This document contains no calculations or measurements, only machine-learned estimates of what each named method would give. Some random noise has been added.

The predicted defect-pair binding energy (all species neutral, positive for attraction) for a complex of one Na atom in place of a host Ca atom and an interstitial B atom at nearest-neighbour separation in fluorite CaF2, using ML-HSE06, is 7.0 eV.
We report the ML-HSE06 binding energy (drop in energy from two distant neutral defects to one neutral pair) for substitutional Au on the Al site and F on the As sublattice on neighbouring sites in zinc-blende AlAs as 3.0 eV.
For In on the Al sublattice as a nearest neighbour of the Mn_i defect in AlAs (F-43m) (remark: all defects neutral), the pair binding energy at the ML-HSE06 level of theory is about 0.6 eV.
ML-HSE06 pair binding strength (energy by which the neutral pair lies below its separate neutral constituents) for a single Hf interstitial immediately neighbouring N at a site normally held by S in WS2 (P63/mmc): 3.1 eV.
